# Neural-network predictions for materials that may not exist (not first-principles results)

- trigonal K₂TcF₆ (space group P-3m1, #164), for T = 300 K: ML-DFT (r2SCAN) isotopically pure lattice thermal conductivity 0.99 W/(m K)
- LaZnAsO (space group P4/nmm), at 300 K: ML-DFT (r2SCAN) isotopically pure lattice thermal conductivity 6.3 W/(m K)